Surrogate-model predictions

## HfO2 (Pca21), B on Hf's site next to F on O's site
surrogate HSE results
remark: shallow levels aren't counted
transition level above valence band (0/-2): 5.21 eV

## 4H-SiC, complex formed by a titanium dopant on a silicon site and a vanadium dopant on a silicon site
ML-HSE results
remark: shallow levels aren't counted
transition level above valence band (+1/0): 1.06 eV

## alpha-Al2O3 (R-3c), Ge on Al's site next to Se on O's site
ML-predicted HSE results
remark: shallow levels aren't counted
transition level above valence band (-2/-3): 7.6 eV

## HfZrO4 (Pc), manganese–oxygen defect pair (Mn_Zr–O_i), ordered alloy
estimated HSE results
remark: shallow levels aren't counted
transition level above valence band (+1/0): 1.15 eV

## monoclinic ZrO2 (P21/c), C on Zr's site next to Na on Zr's site
ML-estimated HSE results
remark: shallow levels aren't counted
transition level above valence band (-3/-5): 4.79 eV